Estimates, from a fitted model

Columns: ML-estimated average volume per atom [Å³]; ML-estimated heat of formation [eV/atom]
AcI3 40.7, -1.88
USnS 23.0, -1.19
RbNpSe2 31.4, -1.72
Rb2ThW3O12 15.04, -2.62
SmPo1.8Ho0.2 34.5, -1.34
H7Tl2I3U2O2 20.7, -0.96
ThTeWS7 25.1, -0.88
Pu2BrO10 17.65, -1.68
Pu5Pb3Cl 27.6, -0.90
Th2V3ZnO12 13.54, -2.95
PbTh0.3Ti0.7O3 13.68, -2.62
monoclinic Ba3UO6 (P21, #4) 18.13, -3.35
Rb3U3Mn2O13 16.26, -2.88
K4Sr2Pa4MoO16 16.01, -3.20
KTh6OCl15 27.6, -2.47
U2Li2Cr11O7.5N17.5 10.98, -1.13
KUAu5O11F 14.64, -1.06
hexagonal Ba8U3Cd3S18 (P-6, #174) 27.1, -1.91
cubic Np3S (Pm-3m, #221) 22.1, -0.72
LaScUO6 13.93, -3.70
ThGe6 20.3, -0.26
Na2H14C6U2Cl2O9 11.16, -1.20
CuNpO8Se2 14.02, -1.57
ThPtIn0.97Tl0.03 23.0, -1.01
U3V4Y20N4O22 14.85, -3.07
Th3Ge3Co2 20.8, -0.77
AuNd2OU2 22.9, -1.16
Cr0.92Pa0.08As 16.09, -0.39
HfUP 19.78, -0.99
Mn2Nb3UPN19 15.68, -0.20
ThH6Te2NF5 13.84, -1.68
orthorhombic SrUP2O8 (Pnma, #62) 13.05, -3.15